1. Y(0001)/Ta-terminated ε-Fe2N-type Ta₂N(0001) interface: ML-r²SCAN+rVV10 (remark: this method failed a lab check) ideal work of separation 3.51 J/m^2
2. Ir [Fm-3m], dilute Zn solute: ML-DFT-r2SCAN enthalpy of solution from the pure element -0.20 eV
3. cubic La₂O₃(110)/cubic Ca₃BiN(110) heterojunction, fit 3: ML-r²SCAN+rVV10 with HSE06 band edges valence band step from Ca₃BiN to La₂O₃ -4.09 eV
4. AlP₀.₃₇₅As₀.₆₂₅/Al₀.₃₁₂₅In₀.₆₈₇₅As, pseudomorphic on InP(110): ML-HSE06 + SOC (remark: this method failed a lab check) conduction band step from AlAs₀.₆₂₅P₀.₃₇₅ to In₀.₆₈₇₅Al₀.₃₁₂₅As -0.19 eV
5. Ga₀.₃₇₅In₀.₆₂₅As/Al₀.₁₈₇₅Ga₀.₈₁₂₅As₀.₁₂₅Sb₀.₈₇₅, pseudomorphic on InP(110): ML-HSE06 + SOC (remark: this method failed a lab check) valence band step from Al₀.₁₈₇₅Ga₀.₈₁₂₅As₀.₁₂₅Sb₀.₈₇₅ to In₀.₆₂₅Ga₀.₃₇₅As -0.66 eV
6. a-Si₀.₈₅Mg₀.₁₅O₀.₉₆₄N₀.₅₉₁: ML-DFT-r2SCAN (remark: a learned potential made the glass) predicted electronic band gap taking tail states into account 3.51 eV
7. Mg₃Nb₄O₁₂F₂ [R3̄m]: ML-DFT-r2SCAN CBM effective mass 1.07 mₑ
8. Pd(001)/BaO-terminated cubic perovskite-type BaTiO₃(001) interface: ML-r²SCAN+rVV10 with HSE06 band edges Schottky barrier to the conduction band 1.83 eV
9. CsAsBr₄ [P1̄]: ML-r²SCAN+rVV10 formation energy per atom -1.00 eV per atom
10. BiMnAsO₅ [P1̄]: ML-HSE06, on the structure from r²SCAN+U high-frequency dielectric constant 3.89
11. monolayer SnSe on VSe2: ML-r²SCAN+rVV10 with HSE06 band edges (remark: this method failed a lab check) Schottky barrier to the conduction band 1.46 eV
12. La₂Mg₂ZnSb₂Te₃ [C2/m]: ML-r²SCAN+rVV10 predicted electronic band gap 0.53 eV
13. I in Au at 500 K: ML-DFT-r2SCAN grain-boundary segregation free energy ΔG_seg -0.73 eV
14. CuZn(110)/C-terminated ζ-Fe2N-type W₂C(110) interface: ML-r²SCAN+rVV10 (remark: this method failed a lab check) ideal work of separation 2.49 J/m^2
15. silver(II) sulfate [Pbam], calculated at 300 K: ML-DFT-r2SCAN isotopically pure κ_ph 2.72 W m-1 K-1
16. In₀.₆₈₇₅Al₀.₀₆₂₅Ga₀.₂₅As/CdSe, pseudomorphic on InP(001): ML-HSE06 + SOC (remark: this method failed a lab check) valence band step from CdSe to In₀.₆₈₇₅Al₀.₀₆₂₅Ga₀.₂₅As 0.72 eV